Every entry in this file is a machine-learned estimate of what the listed functional would return, not a calculated or measured result. Some random noise has been added.

Applied to an interface holding O at 1/3 monolayer coverage between Co(0001) and Pt-ended PtCoO$_2$(0001) (remark: this method has passed no lab check, and failed one on pairs that react), estimated r²SCAN+rVV10 gives the relaxed interfacial work of separation as 3.3 J/m^2.
In this work, the work of separation (relaxed, with the impurity staying on whichever surface gives the lower energy) for Cu(111) bonded to Zr-ended ZrB$_2$(0001) with Ti at 0.33 monolayer coverage in between (remark: this method has passed no lab check, and failed one on pairs that react) at the estimated r²SCAN+rVV10 level is about 4.02 J/m^2.
Entry for In substituting for Si at the junction of TiAl and Si(110) (remark: an idealized interface): estimated r2SCAN solute segregation energy (energy with the dopant at its preferred interface site less that with it in the semiconductor) = about -1.20 eV.
Note that the estimated r2SCAN minimum segregation energy (interface minus semiconductor interior, at the most favourable site) for the H_i defect where Rh$_2$Si (Co2Si type) meets Si(110) (remark: an idealized interface) is -0.9 eV.
Here the pairing energy for neutral defects (energy cost of separating the pair) for a native nitrogen interstitial neighboring a hydrogen interstitial defect in Si2N2O (Cmc2_1, #36) is given by estimated HSE06 as 4.1 eV.
Note that the estimated r2SCAN work of separation after relaxation for the RuAl(110)/NbB(111) interface after the addition of 6.5 O atoms per square nanometre (remark: not checked against measurements) is 2.5 J/m^2.
